Estimated by a model fitted to DFT

{"formula": "cubic Ta(110) grown on orthorhombic FeAl₃Si₂(100)", "xc": "ML-estimated r2SCAN+rVV10", "interfacial work of separation [J/m2]": 4.06}
{"formula": "rhombohedral LaAlO₃(101̄4) grown on rhombohedral RbSmO₂(101̄4)", "xc": "ML-estimated r2SCAN+rVV10", "interfacial work of separation [J/m2]": 0.98}
{"formula": "hexagonal Ru(101̄0) grown on trigonal Ta₂N(101̄0)", "xc": "ML-estimated r2SCAN+rVV10", "interfacial work of separation [J/m2]": 4.86}
{"formula": "cubic Cu(110) grown on monoclinic Ir₄Si₅(101̄)", "xc": "ML-estimated r2SCAN+rVV10", "interfacial work of separation [J/m2]": 3.24}
{"formula": "cubic KCl(100) grown on orthorhombic RuAs₂(101)", "xc": "ML-estimated r2SCAN+rVV10", "interfacial work of separation [J/m2]": 0.36}
{"formula": "tetragonal Hf₂Si(101) grown on tetragonal BaAl₂Te₄(100)", "xc": "ML-estimated r2SCAN+rVV10", "remark": "this method failed a lab check: work of separation", "interfacial work of separation [J/m2]": 1.51}
{"formula": "cubic LaRu₂(110) grown on cubic PbSe(110)", "xc": "ML-estimated r2SCAN+rVV10", "remark": "this method failed a lab check: work of separation", "interfacial work of separation [J/m2]": 1.88}
{"formula": "I4/mcm W5Si3(110) on I4/mmm HfH2(112)", "xc": "ML-estimated r2SCAN+rVV10", "interfacial work of separation [J/m2]": 3.27}
{"formula": "cubic YMg(100) grown on tetragonal Ta₂Ni(211)", "xc": "ML-estimated r2SCAN+rVV10", "interfacial work of separation [J/m2]": 3.25}
{"formula": "cubic VIr₃(100) grown on cubic CoSi₂(111)", "xc": "ML-estimated r2SCAN+rVV10", "interfacial work of separation [J/m2]": 4.77}
{"formula": "R-3m PdCoO2(01-12) on Fd-3m ZnGa2O4(100)", "xc": "ML-estimated r2SCAN+rVV10", "remark": "this method failed a lab check: work of separation", "interfacial work of separation [J/m2]": 2.09}
{"formula": "cubic TbZn(110) grown on orthorhombic V₆Si₅(010)", "xc": "ML-estimated r2SCAN+rVV10", "interfacial work of separation [J/m2]": 3.08}
{"formula": "P-6m2 GaSe(0001) on Fm-3m RbBr(110)", "xc": "ML-estimated r2SCAN+rVV10", "interfacial work of separation [J/m2]": 0.18}
{"formula": "I4/mcm CuAl2(101) on Cmcm YGe3(010)", "xc": "ML-estimated r2SCAN+rVV10", "interfacial work of separation [J/m2]": 2.12}
{"formula": "cubic NaF(100) grown on tetragonal CaZnF₄(001)", "xc": "ML-estimated r2SCAN+rVV10", "interfacial work of separation [J/m2]": 0.56}
{"formula": "Pnma IrGe(011) on Fd-3m YIr2(110)", "xc": "ML-estimated r2SCAN+rVV10", "interfacial work of separation [J/m2]": 3.66}
{"formula": "rhombohedral RbErO₂(0001) grown on cubic ZnTe(110)", "xc": "ML-estimated r2SCAN+rVV10", "interfacial work of separation [J/m2]": 0.22}
{"formula": "orthorhombic Hf₃AlN(010) grown on cubic NaCl(110)", "xc": "ML-estimated r2SCAN+rVV10", "remark": "this method failed a lab check: work of separation", "interfacial work of separation [J/m2]": 0.87}
{"formula": "rhombohedral NiS(112̄0) grown on tetragonal FePt(001)", "xc": "ML-estimated r2SCAN+rVV10", "interfacial work of separation [J/m2]": 3.59}
{"formula": "I4/m Ti5Se4(100) on P4/nmm HfSiS(001)", "xc": "ML-estimated r2SCAN+rVV10", "interfacial work of separation [J/m2]": 0.29}
{"formula": "I-4 Zr3Te(100) on Fd-3m YNi2(100)", "xc": "ML-estimated r2SCAN+rVV10", "interfacial work of separation [J/m2]": 3.03}
{"formula": "cubic Cu(100) grown on orthorhombic Ni₂Ge(100)", "xc": "ML-estimated r2SCAN+rVV10", "interfacial work of separation [J/m2]": 2.84}
{"formula": "C-terminated Ti₃AlC(111) with a Sn(100) overlayer", "xc": "ML-estimated r2SCAN+rVV10", "remark": "this method has passed no lab check, and failed one on pairs that react", "interfacial work of separation [J/m2]": 2.09}
{"formula": "hexagonal Ta₃AlC₂(0001) grown on hexagonal CoSn(202̄1)", "xc": "ML-estimated r2SCAN+rVV10", "interfacial work of separation [J/m2]": 3.97}